Estimated by a model fitted to DFT

Q: What does ML-estimated HSE06 give for the Te–H complex (Te_{O}–H_{i}) in MgO (space group Fm-3m, #225)?
A: The binding energy of the complex (EF at midgap, positive means attraction) is 0.66 eV.